Learned estimates of DFT results for known or invented materials (not calculations)

[ML-DFT (r2SCAN)] (211) chi-phase Zr5Re24 surface: work function = 4.36 eV